Approximate values from a learned model for known or invented materials (not simulated directly)

formula; symmetry; case; method; remark; result
InGaP₂ covered by Hf₀.₉Al₀.₁O₀.₄₃N₁.₀₁; -; -; ML-r2SCAN with hybrid band edges; "a learned potential made the glass; this method failed a lab check"; conduction-band offset (Hf₀.₉Al₀.₁O₀.₄₃N₁.₀₁ minus InGaP₂) 0.82 eV
GaP(110) covered by BP(110); -; -; ML-r2SCAN+rVV10 with HSE06 band edges; -; valence-band offset (BP minus GaP) 0.40 eV
PbZrO₃/PbTi₀.₇₅Zr₀.₂₅O₃ heterostructure (substrate: NdScO₃(001)); -; -; an ML model of a dielectric-dependent hybrid with spin–orbit coupling; this method failed a lab check; valence-band offset (PbZrO₃ minus PbZr₀.₂₅Ti₀.₇₅O₃) -0.05 eV
C6H6N4O3Pb; P-1; (-212) surface; ML-r²SCAN; -; ionization potential (IP) 6.17 eV
NbPt2Zn; Fm-3m; -; ML-r²SCAN; -; formation energy per atom -0.54 eV/atom
hexagonal In₃LaRh₂; No. 191; -; ML-r²SCAN; -; shear modulus G 39.7 GPa
CsBr(110) covered by polar orthorhombic ZrO₂(100), lattice match 2; -; -; ML-r2SCAN+rVV10 with HSE06 band edges; -; valence-band offset (ZrO₂ minus CsBr) -0.88 eV
cubic PTi(100) surface; No. 225; -; ML-r²SCAN; -; E_vac − E_F 4.13 eV